MnAlNbO6 (P42nm), at 300 K by ML-r²SCAN+U -> median MFP of heat-carrying phonons 44 nm
Tm2BeAl4S10 (C2, monoclinic), temp. 300 K by ML-DFT (r2SCAN) -> median MFP of heat-carrying phonons 54 nm
LiMg3Be3(BO3)3F4 (R3m, rhombohedral), temp. 300 K by ML-DFT (r2SCAN) -> median MFP of heat-carrying phonons 38 nm
Si3As4 (I-43d, cubic), temp. 300 K by ML-r²SCAN+rVV10 -> median MFP of heat-carrying phonons 90 nm
Gd11Ho5O24 (C2), at 300 K by ML-DFT (r2SCAN) -> median MFP of heat-carrying phonons 145 nm
Be(IO3)2 (P21, monoclinic), temp. 300 K by ML-DFT (r2SCAN) -> median MFP of heat-carrying phonons 24.2 nm
CdIn2SiAs4 (I-42m, tetragonal), temp. 300 K by ML-r²SCAN+rVV10 -> median MFP of heat-carrying phonons 236 nm
VInRhF10 (P-1), at 300 K by ML-r²SCAN+U -> median MFP of heat-carrying phonons 19.2 nm
HfTi2Pd4Sb4 (I-42m), at 300 K by ML-DFT (r2SCAN) -> median MFP of heat-carrying phonons 122 nm
Cu3P2O8 (P21/c), at 300 K by ML-DFT (r2SCAN) -> median MFP of heat-carrying phonons 29.4 nm
Mn2GaSc3S8 (R-3m), at 300 K by ML-DFT (r2SCAN) -> median MFP of heat-carrying phonons 92 nm
LaTiNbO6 (P-31c), at 300 K by ML-DFT (r2SCAN) -> median MFP of heat-carrying phonons 9.1 nm
BaVO2(PO4) (P21/c, monoclinic), temp. 300 K by ML-DFT (r2SCAN) -> median MFP of heat-carrying phonons 15.6 nm
SrCa4MgIn4O12 (I4/mmm), at 300 K by ML-DFT (r2SCAN) -> median MFP of heat-carrying phonons 24.3 nm
LiMg2InTe4 (I-42m, tetragonal), temp. 300 K by ML-r²SCAN+rVV10 -> median MFP of heat-carrying phonons 112 nm
Sr2CaO3 (C2/m, monoclinic), temp. 300 K by ML-DFT (r2SCAN) -> median MFP of heat-carrying phonons 58 nm
NiGa2TiO6 (C2/c, monoclinic), temp. 300 K by ML-r²SCAN+U -> median MFP of heat-carrying phonons 101 nm
Tl2CuVS4 (Fddd), at 300 K by ML-r²SCAN+rVV10 -> median MFP of heat-carrying phonons 2.24 nm
Na3LaBi2S6 (P-3c1, trigonal), temp. 300 K by ML-r²SCAN+rVV10 -> median MFP of heat-carrying phonons 12.1 nm
BaAlF5 (C2/c, monoclinic), temp. 300 K by ML-DFT (r2SCAN) -> median MFP of heat-carrying phonons 4.2 nm
Rb2SeF6 (Cc), at 300 K by ML-DFT (r2SCAN) -> median MFP of heat-carrying phonons 4.2 nm
Na4Al3Hf3O12Br (P-43n, cubic), temp. 300 K by ML-DFT (r2SCAN) -> median MFP of heat-carrying phonons 64 nm
ordered Zn0.75Mg0.25Te (I-42m, tetragonal), temp. 300 K by ML-r²SCAN+rVV10 -> median MFP of heat-carrying phonons 298 nm
cubic antiperovskite Na3OCl, temp. 300 K by ML-r²SCAN+rVV10 -> median MFP of heat-carrying phonons 3.48 nm
Cr(SO4)F (C2/c, monoclinic), temp. 300 K by ML-r²SCAN+U -> median MFP of heat-carrying phonons 23.6 nm
Hg2Zn2TeS3 (C2), at 300 K by ML-r²SCAN+rVV10 -> median MFP of heat-carrying phonons 11.9 nm
Fe2CrO6 (Pbcn, orthorhombic), temp. 300 K by ML-r²SCAN+U -> median MFP of heat-carrying phonons 18.8 nm
La2Te3O12 (P-3m1, trigonal), temp. 300 K by ML-DFT (r2SCAN) -> median MFP of heat-carrying phonons 33.2 nm
C4H10N2O10Zn (C2/c, monoclinic), temp. 300 K by ML-DFT (r2SCAN) -> median MFP of heat-carrying phonons 6.5 nm
CdZr(VO4)2 (I-4m2, tetragonal), temp. 300 K by ML-DFT (r2SCAN) -> median MFP of heat-carrying phonons 11.9 nm
ordered In0.75Ga0.25Sb (I-42m, tetragonal), temp. 300 K by ML-r²SCAN+rVV10 -> median MFP of heat-carrying phonons 284 nm
TlCr5S8 (F-43m), at 300 K by ML-DFT (r2SCAN) -> median MFP of heat-carrying phonons 17.2 nm